Estimated by a model fitted to DFT

Crystal, Method, Work of separation [J/m²]
P6₃/mmc MnTe(0001)/R3̄m Ge₄As₂Te₇(0001) interface, estimated r2SCAN+rVV10, 0.35
Pnma Ca₃AsN(110)/R3̄m CdCl₂(0001) interface, estimated r2SCAN+rVV10, 0.29